# Approximate values from a learned model for possibly hypothetical materials (not calculations)

- NiSi2(110) (Fm-3m)/Na2HgO2(001) (I4/mmm) interface, lattice match 2: ML-r²SCAN+rVV10 minimum atom–atom distance between film and substrate 2.87 Å
- Pd2Mg7Ca3 in R-3m: ML-r2SCAN ε2^inter(2 eV) 5.25